Calculated results with some random noise added

crystal, symmetry, case, functional, remark, pair binding energy (energy cost of separating the pair) for (S_O-F_i)^5+ formed from S_O^6+ + F_i^1- [eV]
monoclinic HfO2, P21/c, S on O's site next to interstitial F, approximate HSE, S_O–F_i(+5) can rearrange into a lower defect; the host may rearrange around S_O–F_i(+5); S_O–F_i(+5) may not be converged; S_O–F_i can rearrange into a lower defect; the host may rearrange around S_O(+6); S_O(+6) may not be converged; F_i can rearrange into a lower defect, 2.5